ML estimates for materials that may not exist (not calculations)

The (131) surface of CuZn5 (Cmmm) was studied in an ML model of the study of adsorption in HSE06+D4 (starting from r2SCAN's structures), where its adsorption energy ΔE_H calculated with HSE06+D4 equals 0.10 eV. The (001) surface of LaFe4Si2 (I4/mmm) was studied in ML-r2SCAN, where its E_ad of F using r²SCAN equals -2.49 eV. The (112) surface of Ti2MnAl (I4/mmm) was studied in ML-r2SCAN, where its E_ad of O using r²SCAN equals -2.92 eV. Within ML-RPBE, the (010) surface of YFeCuGe2 (I-4m2) is found to have an adsorption energy of atomic carbon at the GGA-RPBE level of 2.86 eV. Within ML-r2SCAN, the (112) surface of Mg3Ir4Si (I4/mmm) is found to have an E_ad of Cl using r²SCAN of -2.00 eV. Within ML-r2SCAN, the (001) surface of Zr2AlGa12Mo (Pmm2) is found to have an E_ad of H using r²SCAN of -0.04 eV. Within ML-RPBE, the (11-20) surface of Zr6OGa2 (P-62m) is found to have an adsorption energy of atomic nitrogen at the GGA-RPBE level of -2.85 eV. The (021) surface of Li2AgMoS4 (Cm) was studied in ML-BEEF-vdW, on RPBE's structures, where its OOH adsorption energy (BEEF-vdW) equals 3.70 eV. Within ML-r2SCAN, the (0001) surface of Zn2CuSi (P6_3/mmc) is found to have a ΔE_ads(CO) at the r²SCAN level of -0.33 eV. The (01-12) surface of NiMoO3 (R32) was studied in an ML model of the study of adsorption in HSE06+D4 (starting from r2SCAN's structures), where its HSE06-D4 adsorption energy of OH equals -0.77 eV. The (0001) surface of Mg2PtZn (P6_3/mmc) was studied in an ML model of the study of adsorption in HSE06+D4 (starting from r2SCAN's structures), where its adsorption energy ΔE_F calculated with HSE06+D4 equals -2.08 eV. Within ML-RPBE, the (0001) surface of Pu3Ga2Ge10Pd2 (P-3m1) is found to have an adsorption energy of atomic carbon at the GGA-RPBE level of 3.62 eV. The (010) surface of V3MoMg2 (Cmmm) was studied in an ML model of the study of adsorption in HSE06 (starting from r2SCAN's structures), where its E_ad of O using HSE06 equals -2.17 eV. Within an ML model of the study of adsorption in HSE06 (starting from r2SCAN's structures), the (11-1) surface of BaSr3B8O16 (C2/c) is found to have an energy of adsorption of NH3 from the Heyd–Scuseria–Ernzerhof (HSE06) functional of -0.80 eV. Within an ML model of the study of adsorption in HSE06 (starting from r2SCAN's structures), the (221) surface of NbNi8InGa6 (Pm-3m) is found to have an energy of adsorption of OH from the Heyd–Scuseria–Ernzerhof (HSE06) functional of -1.03 eV. The (0001) surface of AlV2N3 (R-3m) was studied in ML-RPBE, where its adsorption energy of atomic nitrogen at the GGA-RPBE level equals 0.34 eV. Within ML-RPBE, the (10-11) surface of Fe2GaTe (P-62m) is found to have an adsorption energy of atomic hydrogen at the GGA-RPBE level of -0.16 eV. The (10-11) surface of BaIn2P2 (P6_3/mmc) was studied in ML-RPBE, where its ΔE_ads(OH) at the RPBE level equals -0.85 eV. Within an ML model of the study of adsorption in HSE06+D4 (starting from r2SCAN's structures), the (100) surface of Zr2TaC3 (C2/m) is found to have an adsorption energy ΔE_H calculated with HSE06+D4 of -0.35 eV. The (100) surface of Bi5O8 (F-43m) was studied in ML-r2SCAN, where its E_ad of F using r²SCAN equals 0.78 eV. The (001) surface of ZrPt2Ni (Pmmn) was studied in an ML model of the study of adsorption in HSE06+D4 (starting from r2SCAN's structures), where its HSE06-D4 adsorption energy of CO equals -1.72 eV. Within ML-r2SCAN, the (0001) surface of SnMo6Se8 (R-3) is found to have an E_ad of N using r²SCAN of 0.86 eV. Within an ML model of the study of adsorption in HSE06 (starting from r2SCAN's structures), the (130) surface of Sc4SnN2 (Cmcm) is found to have an E_ad of Cl using HSE06 of -2.98 eV. The (11-21) surface of PrHS (P6_3/mmc) was studied in ML-r2SCAN, where its E_ad of H using r²SCAN equals 0.41 eV.